Machine-learning estimates for real and hypothetical materials (not first-principles results)

Compound  Space group  System  Functional  Remark  Result
monolayer GeSe on NiAl(110)  -  -  ML-r2SCAN+rVV10 with HSE06 band edges  this method failed a lab check  Schottky barrier height for electrons 1.04 eV
Ru3Ga  C2  -  ML-DFT (r2SCAN)  -  predicted energy gap 0.00 eV
orthorhombic Ba2Pd3P(122) surface  Pmm2, orthorhombic  -  ML-DFT (PBEsol)  -  surface energy per unit area 0.77 J/m2
Y2O2(SO4)  P63/mmc  at 300 K  ML-DFT (r2SCAN)  -  lattice thermal conductivity without isotope scattering 4.3 W/mK
HfSb2O6  C2/m  (40-1) surface, from the bulk band edges  ML-hybrid DFT (HSE06)  -  IP 6.92 eV
amorphous lutetium lanthanum oxide (La/(Lu+La) = 0.42)  -  -  ML-r2SCAN+rVV10  a learned potential made the glass  formation energy -3.70 eV/atom
a-Ge–Sb–Te–Se (32 at.% Ge, 22 at.% Sb, 9 at.% Te and 37 at.% Se)  -  -  ML-r2SCAN+rVV10  a learned potential made the glass  density (d) 5.19 g cm⁻³
a-TiSiAlOx (Ti:Si:Al = 44:33:23)  -  -  ML-hybrid DFT (HSE06)  a learned potential made the glass  predicted bandgap energy with band tails included 4.28 eV
orthorhombic BaLa2Se4  Pnma, orthorhombic  neutral La-site vacancy, La-rich  ML-r2SCAN+rVV10  -  E_form 8.59 eV
cubic SrHfMgZrBi2O9  F-43m, cubic  -  ML-DFT (r2SCAN)  -  effective mass (holes) 2.63 m0
trigonal LaTiOsO6  P312, trigonal  -  ML-DFT (r2SCAN)  -  effective mass (holes) 6.2 m0
Ca13Zn2Fe2Ni12Ir2  Cmce  -  ML-DFT (r2SCAN)  -  predicted energy gap 0.00 eV
trigonal Ba2Mg12Ca7  P-3, trigonal  -  ML-DFT (r2SCAN)  -  predicted energy gap 0.00 eV
Lu3Si5/N-terminated diamond(110)  -  -  ML-r2SCAN with HSE06 band edges  this method failed a lab check  Schottky barrier height for electrons 2.41 eV
W5Si3/BeTe(110)  -  -  ML-DFT (r2SCAN)  -  energy per unit interface area 1.81 J/m2
a-Ge–Te–S (41 at.% Ge, 15 at.% Te and 44 at.% S)  -  -  ML-r2SCAN+rVV10  a learned potential made the glass  density (d) 3.83 g cm⁻³